ML-r2SCAN+rVV10 gives monoclinic PdZrF₈ [#7] (at 300 K) a heat capacity weighted anharmonic linewidth percent of frequency of 3.96.
ML-r2SCAN meta-GGA predicts that orthorhombic Cu₂PdGeS₄ [#31] (at 300 K) has a heat capacity weighted anharmonic linewidth percent of frequency of 2.26.
ML-r2SCAN+U gives trigonal Cu₄As₂O₉ [#165] (at 300 K) a heat capacity weighted anharmonic linewidth percent of frequency of 3.20.
ML-r2SCAN meta-GGA gives cubic Gd₃Al₅O₁₂ [#230] (at 300 K) a heat capacity weighted anharmonic linewidth percent of frequency of 1.32.
ML-r2SCAN+rVV10 predicts that triclinic BaAu₂SiTeS₃ [#1] (at 300 K) has a heat capacity weighted anharmonic linewidth percent of frequency of 3.81.
ML-r2SCAN meta-GGA predicts that orthorhombic LaInTeO₆ [#21] (at 300 K) has a heat capacity weighted anharmonic linewidth percent of frequency of 1.48.
ML-r2SCAN+rVV10 predicts that monoclinic ZnAs₂F₁₂ [#14] (at 300 K) has a heat capacity weighted anharmonic linewidth percent of frequency of 3.57.
ML-r2SCAN meta-GGA gives monoclinic Cu₂CdF₈ [#4] (at 300 K) a heat capacity weighted anharmonic linewidth percent of frequency of 5.08.
ML-r2SCAN+rVV10 predicts that triclinic Cd₄(SH)S₃Cl [#1] (at 300 K) has a heat capacity weighted anharmonic linewidth percent of frequency of 4.40.
ML-r2SCAN+rVV10 gives orthorhombic K₅Nb₂Se₄Cl₉ [#71] (at 300 K) a heat capacity weighted anharmonic linewidth percent of frequency of 5.90.
ML-r2SCAN+rVV10 gives orthorhombic Rb₂CuTaO₄ [#70] (at 300 K) a heat capacity weighted anharmonic linewidth percent of frequency of 6.16.
ML-r2SCAN+U predicts that tetragonal MgLaCrO₄ [#107] (at 300 K) has a heat capacity weighted anharmonic linewidth percent of frequency of 2.93.
ML-r2SCAN meta-GGA predicts that monoclinic RbNbS₅ [#14] (at 300 K) has a heat capacity weighted anharmonic linewidth percent of frequency of 3.16.
ML-r2SCAN meta-GGA predicts that Pb3Zr2TiO9 [P3m1] (at 300 K) has a heat capacity weighted anharmonic linewidth percent of frequency of 7.42.
ML-r2SCAN+rVV10 gives cubic Ca₃AsBr₃ [#221] (at 300 K) a heat capacity weighted anharmonic linewidth percent of frequency of 3.19.
ML-r2SCAN meta-GGA gives Y7CuS7F8 [P-1] (at 300 K) a heat capacity weighted anharmonic linewidth percent of frequency of 3.30.
ML-r2SCAN meta-GGA predicts that monoclinic ordered AuAlTe₀.₅S₁.₅ [#5] (at 300 K) has a heat capacity weighted anharmonic linewidth percent of frequency of 3.50.
ML-r2SCAN meta-GGA predicts that Mg4B6O12Se [I-43m] (at 300 K) has a heat capacity weighted anharmonic linewidth percent of frequency of 0.92.
ML-r2SCAN meta-GGA predicts that monoclinic ordered Cd₀.₅Zn₀.₅Se [#8] (at 300 K) has a heat capacity weighted anharmonic linewidth percent of frequency of 1.95.
ML-r2SCAN+U predicts that rhombohedral Ga₂(SeO₄)₃ [#148] (at 300 K) has a heat capacity weighted anharmonic linewidth percent of frequency of 4.01.
ML-r2SCAN meta-GGA gives Ag2MgSiSe4 [I-4] (at 300 K) a heat capacity weighted anharmonic linewidth percent of frequency of 6.29.
ML-r2SCAN meta-GGA predicts that triclinic Ca₄Hf₃TiSnO₁₄ [#2] (at 300 K) has a heat capacity weighted anharmonic linewidth percent of frequency of 2.96.
ML-r2SCAN+rVV10 gives AlGe2Si2As [Imm2] (at 300 K) a heat capacity weighted anharmonic linewidth percent of frequency of 0.27.
ML-r2SCAN+rVV10 predicts that orthorhombic GaOBr [#59] (at 300 K) has a heat capacity weighted anharmonic linewidth percent of frequency of 2.21.
ML-r2SCAN meta-GGA predicts that orthorhombic La₁₆ZrPbSe₇O₂₁ [#31] (at 300 K) has a heat capacity weighted anharmonic linewidth percent of frequency of 2.44.
ML-r2SCAN+rVV10 gives BaAu2PbSeS3 [P1] (at 300 K) a heat capacity weighted anharmonic linewidth percent of frequency of 4.08.
ML-r2SCAN+rVV10 predicts that monoclinic ordered SiSe₀.₀₆₂₅S₁.₉₃₇₅ [#5] (at 300 K) has a heat capacity weighted anharmonic linewidth percent of frequency of 1.37.
ML-r2SCAN+U predicts that rhombohedral VGaBi₂B₂O₁₀ [#146] (at 300 K) has a heat capacity weighted anharmonic linewidth percent of frequency of 4.13.
ML-r2SCAN meta-GGA predicts that rhombohedral Gd₆WO₁₂ [#148] (at 300 K) has a heat capacity weighted anharmonic linewidth percent of frequency of 2.58.
ML-r2SCAN meta-GGA gives tetragonal NiRuTeO₆ [#102] (at 300 K) a heat capacity weighted anharmonic linewidth percent of frequency of 0.84.
ML-r2SCAN meta-GGA gives triclinic LiSiF₆ [#2] (at 300 K) a heat capacity weighted anharmonic linewidth percent of frequency of 5.24.
ML-r2SCAN+U predicts that orthorhombic CaHf₇Co₈F₄₆ [#65] (at 300 K) has a heat capacity weighted anharmonic linewidth percent of frequency of 5.11.